# Properties predicted by machine learning for possibly hypothetical materials

| Formula | Space group | Functional | Remark | Result |
|---|---|---|---|---|
| amorphous (SnO$_2$)$_{0.707}$(MgO)$_{0.207}$(In$_2$O$_3$)$_{0.087}$ | - | ML-r²SCAN with HSE06's shift | a learned potential made the glass; this method failed a lab check | estimated Tauc gap 2.4 eV |
| Sr₂IrNbO₆ | P2₁/m | ML-r2SCAN | - | energy of formation -2.6 eV/atom |